ML-r2SCAN predicts that Y₃Ni on HfO₂ (remark: a learned potential made the glass) has a work of adhesion Wad for rigid separation of 3.73 J/m2.

ML-r2SCAN predicts that Mn₃Ta on Al₂O₃ (remark: a learned potential made the glass) has a work of adhesion Wad for rigid separation of 2.63 J/m2.

ML-r2SCAN gives Zr₃Fe on Al₂O₃ (remark: a learned potential made the glass) a work of adhesion Wad for rigid separation of 3.37 J/m2.

ML-r2SCAN gives crystalline TaZr on Al₂O₃ (remark: a learned potential made the glass) a work of adhesion Wad for rigid separation of 3.73 J/m2.